Properties predicted by machine learning for possibly hypothetical materials.

compound & symmetry & method & result \\
\hline
Al(111) on Sn-ended CaSnO3(010) (orthorhombic perovskite structure) & - & ML-r2SCAN+rVV10 with HSE06 band edges & n-type barrier height 0.64 eV \\
RbGdTi$_{16}$Ge$_{14}$O$_{48}$ & P1, no. 1 & ML-r2SCAN+U+rVV10 & predicted energy band gap 1.24 eV \\
Cs$_2$Na$_2$HfO$_4$ & Ibam, no. 72 & ML-r2SCAN+rVV10 & predicted energy band gap 3.94 eV \\
amorphous Si23Sb16Ge14Se38S9 & - & an ML model of a learned potential & density ρ 3.82 g/cm^3 \\